Estimates, from a fitted model

Table. ML-estimated tensile modulus [GPa].
Sr2YCu3O7 170
Nb0.45Fe0.55 (R-3m) 240
V2SnO7 78
Nb2PbN 150
Lu0.667Sm0.0334Yb0.667Er0.6337Si2O7 190
Ti3InON 220
Ti2Ta3 (P63/mmc) 100
TbB2Pt2 130
Dy2S2Se 90
ReRuCr2O8 250
Ba2TaN3 80
Er2Zn2SiO7 170
Ba0.92Ni4Sb10.2Sn1.8 110
EuGa2Ge2 80
TbRu2CN 250
GdNi2.32Fe0.68 120
Dy0.95Ce0.05 58
Gd5Cd5Al12Fe4Si6 140
Yb2MnFeO6 180
AlRhSi 200
Ba2SmAsO6 180
Dy2Fe3Al2 120
Y0.9Ho0.1Fe2 110
La4B3Se3N5 90
Ga3H5 30
Gd3Hf2O3N2 220
Zr0.44Ta0.56C (Fm-3m) 500
Ti2Zr3P2N3 290
Ge2Br2O 22
Sc0.9Yb1.1Si2O7 200
Ti0.89Zr0.11B2 557
Fe0.35Sb0.65 170